# Properties predicted by machine learning for real and hypothetical materials (not simulated directly)

When Ba26HgO54 in I4/mmm is calculated with ML-DFT-r2SCAN, the formation enthalpy is -2.0 eV atom⁻¹.
We ran ML-DFT-r2SCAN on SrGaAlSe4 in P4/nbm and found that its shear modulus G is 21 GPa.
When Al2FeMnPt2Ti2 in P-4m2 is calculated with ML-DFT-r2SCAN, the intraband plasma frequency is 2.6 eV.
When BPd in Pbcm is calculated with ML-DFT-r2SCAN, the ρ(300 K) is 18 μΩ-cm.
When the (100) surface of TaMn6Pd in Amm2 is calculated with ML-DFT-r2SCAN, the surface formation energy is 1.8 J/m^2.
We ran ML-DFT-r2SCAN on amorphous Al0.27Si0.3B0.29P0.14 (remark: a learned potential made the glass) and found that its density (d) is 3.6 g/cc.
We ran ML-HSE06 + spin-orbit coupling on In0.8125Ga0.1875As/InAs0.1875P0.8125 on GaSb(001) (remark: this method failed a lab check) and found that its Ev(In0.8125Ga0.1875As) - Ev(InAs0.1875P0.8125) is 0.2 eV.
When BaLaNb2O6 in Cmmm is calculated with ML-DFT-r2SCAN, the bulk elastic modulus is 183 GPa.